Machine-learning estimates, not calculations

ML-predicted r²SCAN+rVV10 predicts that FeNi3(111)/PdCoO2(01-15) has a work of separation of 2.43 J/m^2.

ML-predicted r²SCAN+rVV10 predicts that PrHg(110)/CuGaSe2(110) (remark: this method failed a lab check: work of separation) has a work of separation of 1.72 J/m^2.

ML-predicted r²SCAN+rVV10 gives Pnnm NiSb2(101) on F-43m CdSe(110) (remark: this method failed a lab check: work of separation) a work of separation of 0.67 J/m^2.

ML-predicted r²SCAN+rVV10 predicts that CuAl2(101)/Cr5B3(112) has a work of separation of 3.93 J/m^2.

ML-predicted r²SCAN+rVV10 predicts that TaSb2(10-1)/NiSb2(101) has a work of separation of 1.07 J/m^2.

ML-predicted r²SCAN+rVV10 gives NdGa2(10-11)/DyCl3(010) (remark: this method failed a lab check: work of separation) a work of separation of 0.69 J/m^2.

ML-predicted r²SCAN+rVV10 predicts that Ba2MgWO6(100)/InGaAs2(001) [zincblende (100)] has a work of separation of 1.46 J/m^2.

ML-predicted r²SCAN+rVV10 predicts that Ga(010) in contact with Al-terminated Nb2AlC(0001) (remark: this method has passed no lab check, and failed one on pairs that react) has a work of separation of 2.35 J/m^2.

ML-predicted r²SCAN+rVV10 gives P-6m2 TaN(10-10) on I4/m Ta4N5(100) a work of separation of 2.01 J/m^2.

ML-predicted r²SCAN+rVV10 gives Sb(0001) on Ca-ended CaTiO3(010) (orthorhombic perovskite structure) (remark: this method failed a lab check: a work of adhesion's change between two substrates) a work of separation of 0.4 J/m^2.

ML-predicted r²SCAN+rVV10 predicts that ZrPtGe(001)/SrPd2(100) has a work of separation of 2.66 J/m^2.

ML-predicted r²SCAN+rVV10 gives InAs(110)/Mg2Sn(111) a work of separation of 0.76 J/m^2.

ML-predicted r²SCAN+rVV10 gives NiGe(101)/ZnSe(111)A (remark: this method failed a lab check: work of separation) a work of separation of 0.97 J/m^2.

ML-predicted r²SCAN+rVV10 predicts that Ba2SnO4(001)/RbF(100) has a work of separation of 0.76 J/m^2.

ML-predicted r²SCAN+rVV10 gives Gd2BiO2(001)/LaP(100) (remark: this method failed a lab check: work of separation) a work of separation of 1.64 J/m^2.

ML-predicted r²SCAN+rVV10 predicts that Fm-3m Co2FeSi(100) on P21/m ZrTe3(001) has a work of separation of 1.52 J/m^2.

ML-predicted r²SCAN+rVV10 predicts that TaS2(0001)/InP(110) (remark: this method failed a lab check: work of separation) has a work of separation of 0.48 J/m^2.

ML-predicted r²SCAN+rVV10 predicts that In(001)/KLaTe2(0001) (remark: this method failed a lab check: work of separation) has a work of separation of 0.45 J/m^2.

ML-predicted r²SCAN+rVV10 gives Cmcm TaB(111) on I4/mmm Tb2O2Te(101) (remark: this method failed a lab check: work of separation) a work of separation of 1.64 J/m^2.

ML-predicted r²SCAN+rVV10 gives Hf(0001)/K2SO4(001) (remark: this method failed a lab check: work of separation) a work of separation of 0.65 J/m^2.

ML-predicted r²SCAN+rVV10 predicts that R-3m PdCoO2(0001) on P-4m2 InGaAs2(001) [zincblende (100)] (remark: this method failed a lab check: work of separation) has a work of separation of 2.98 J/m^2.

ML-predicted r²SCAN+rVV10 gives Ni2Ge(100)/Bi2Ir2O7(100) a work of separation of 2.07 J/m^2.

ML-predicted r²SCAN+rVV10 predicts that BaAg5(0001)/PtCoO2(0001) has a work of separation of 3.71 J/m^2.

ML-predicted r²SCAN+rVV10 predicts that Pd3Sn(110)/Nb5Se4(100) has a work of separation of 1.44 J/m^2.